Rough figures, taken from calculations and perturbed at random

Crystal, Symmetry, Case, Method, Remark, Result
quartz (SiO2), "P3221, #154", vacancy–boron complex (V(O)–B(Si)), approximate HSE, -, (1-/0) level's depth below the conduction band minimum 3.11 eV
baddeleyite-type HfO2, -, nitrogen–hydrogen complex (N(i)–H(i)), approximate HSE, H_i–N_i can rearrange into a lower defect, (0/2+) level's depth below the conduction band minimum 3.73 eV
hafnon (HfSiO4), -, oxygen divacancy (V(O)–V(O)), approximate HSE, -, (2-/0) level's depth below the conduction band minimum 1.27 eV